Predictions of a model fitted to DFT for possibly hypothetical materials.

Sr4Ca2Ta6O21 (P4/m), at 300 K by ML-r²SCAN → phonon frequency at which cumulative κ$_{lat}$ reaches 90% of the total 249 1/cm
Cu$_2$InLaS$_4$ (No. 82), at 300 K by ML-r²SCAN → phonon frequency at which cumulative κ$_{lat}$ reaches 90% of the total 72.9 1/cm
C$_{20}$H$_{16}$N$_2$ (No. 4), at 300 K by ML-r²SCAN → phonon frequency at which cumulative κ$_{lat}$ reaches 90% of the total 116 1/cm
Ba5V3O12Br (P63/m), at 300 K by ML-r²SCAN → phonon frequency at which cumulative κ$_{lat}$ reaches 90% of the total 106 1/cm
TaNbHg2Sb2O12 (Amm2), at 300 K by ML-r²SCAN → phonon frequency at which cumulative κ$_{lat}$ reaches 90% of the total 276 1/cm
Zr2CoIrSb2 (Pm), at 300 K by ML-r²SCAN → phonon frequency at which cumulative κ$_{lat}$ reaches 90% of the total 149 1/cm
BiRuO$_4$ (No. 15), at 300 K by ML-r²SCAN → phonon frequency at which cumulative κ$_{lat}$ reaches 90% of the total 270 1/cm
NaCuMgTiO$_4$ (No. 11), at 300 K by ML-r²SCAN+U → phonon frequency at which cumulative κ$_{lat}$ reaches 90% of the total 320 1/cm
Sc$_2$MnV$_2$Fe$_2$O$_{11}$ (No. 25), at 300 K by ML-r²SCAN+U → phonon frequency at which cumulative κ$_{lat}$ reaches 90% of the total 225 1/cm
Ca$_2$NiF$_6$ (No. 225), at 300 K by ML-r²SCAN+U → phonon frequency at which cumulative κ$_{lat}$ reaches 90% of the total 266 1/cm
Ag$_2$MgSiS$_4$ (No. 31), at 300 K by ML-r²SCAN+rVV10 → phonon frequency at which cumulative κ$_{lat}$ reaches 90% of the total 132 1/cm
Ba3SrTi2Mn2O12 (C2/c), at 300 K by ML-r²SCAN → phonon frequency at which cumulative κ$_{lat}$ reaches 90% of the total 270 1/cm
AuScO$_2$ (No. 166), at 300 K by ML-r²SCAN → phonon frequency at which cumulative κ$_{lat}$ reaches 90% of the total 265 1/cm
NdPSe$_4$ (No. 74), at 300 K by ML-r²SCAN → phonon frequency at which cumulative κ$_{lat}$ reaches 90% of the total 81 1/cm
Ag$_2$LaAlTe$_4$ (No. 82), at 300 K by ML-r²SCAN+rVV10 → phonon frequency at which cumulative κ$_{lat}$ reaches 90% of the total 73.6 1/cm
C14H14N6O (Pbca), at 300 K by ML-r²SCAN → phonon frequency at which cumulative κ$_{lat}$ reaches 90% of the total 109 1/cm
Mg$_3$V$_2$S$_8$ (No. 64), at 300 K by ML-r²SCAN → phonon frequency at which cumulative κ$_{lat}$ reaches 90% of the total 131 1/cm
beta-MnTe$_2$O$_5$, at 300 K by ML-r²SCAN+U → phonon frequency at which cumulative κ$_{lat}$ reaches 90% of the total 172 1/cm
Mn$_4$Be$_3$(AsO$_4$)$_3$Cl (No. 218), at 300 K by ML-r²SCAN → phonon frequency at which cumulative κ$_{lat}$ reaches 90% of the total 107 1/cm
CuInTeO (No. 24), at 300 K by ML-r²SCAN+rVV10 → phonon frequency at which cumulative κ$_{lat}$ reaches 90% of the total 100 1/cm
Li5NCl2 (Immm), at 300 K by ML-r²SCAN → phonon frequency at which cumulative κ$_{lat}$ reaches 90% of the total 271 1/cm
Bi$_{11}$SbF$_{36}$ (No. 5), at 300 K by ML-r²SCAN → phonon frequency at which cumulative κ$_{lat}$ reaches 90% of the total 172 1/cm
Sr$_6$Ca$_4$In$_{10}$O$_{25}$ (No. 19), at 300 K by ML-r²SCAN → phonon frequency at which cumulative κ$_{lat}$ reaches 90% of the total 164 1/cm
Sr$_2$YOsO$_6$ (No. 225), at 300 K by ML-r²SCAN → phonon frequency at which cumulative κ$_{lat}$ reaches 90% of the total 216 1/cm